Rough figures, taken from calculations and perturbed at random.

Method: approximate HSE06; property: transition level below conduction band (0/-1); structure: the O–vacancy complex (O_P–V_In) in indium phosphide (InP) (remark: O_P–v_In can rearrange into a lower defect); value: about 1.48 eV.
In the case of the Nb–N complex (Nb_Hf–Nᵢ) in m-hafnium oxide (remark: Nb_Hf–N_i can rearrange into a lower defect; N_i can rearrange into a lower defect), the binding energy (positive if they attract) (Nb_Hf(+1) + N_i(+2) → Nb_Hf–N_i(+3)) from approximate HSE06 is about -0.4 eV.
For the migration barrier (along [0 1 0]) for Ag diffusing interstitially in monoclinic alumina (Al₂O₃) (C2/m, θ-phase, 1+ charge state) (remark: The lowest form's or the saddle's largest moves, in the smaller cell and then in HSE06, add up to over 0.8 Å, so HSE06's value is less sure), the approximate r²SCAN value is 0.3 eV.
The segregation energy (from the interior of Si) that approximate r²SCAN assigns to antimony occupying Ge or Si lattice sites at the interface of Si₀.₅Ge₀.₅ on (001)-oriented silicon (at a coverage of 1.69 × 10¹⁴ atoms cm⁻²) (remark: the alloy is an ordered stand-in) is 0.02 eV.
We consider diffusion of the Co_Ni-V_Ni complex in cubic nickel disilicide (NiSi₂) (Fm3̄m, fluorite-type) (remark: The final single points moved r2SCAN's barrier by +0.30 eV, so it depends on the k-points, or on which electronic state a run finds; In r2SCAN the search met a form with two or more host atoms on other elements' sites, 2.0 eV under the path's top; The r2SCAN search in 96 sites also met a path whose top is at only about 3.0 eV), for which the approximate r²SCAN top of the highest hop in which the guest moves is about 3.48 eV.
In the approximate r²SCAN description of the La–Mg complex (La_Zr–Mg_Hf) in monoclinic ordered Hf₀.₅Zr₀.₅O₂ (Pc, alloy in an ordered configuration) (remark: the host may rearrange around La_Zr–Mg_Hf(-1)), the transition level above valence band (-1/-3) is 1.0 eV.
With the approximate r2SCAN+rVV10 functional, the unrelaxed work of separation for monolayer GeS on Pd(111) works out to 2.02 J/m².
For the binding energy (positive if they attract) (Fermi level at mid-gap) for a sulfur divacancy (V_S–V_S) in 2H-tungsten disulfide (P6₃/mmc), the approximate HSE06 value is about 0.2 eV.
